Estimates from a network trained on simulations for known or invented materials.

When SrNi3V2O8(OH)2 in No. 166 is calculated with ML-hybrid DFT (HSE06), the ion-clamped dielectric constant is 3.82.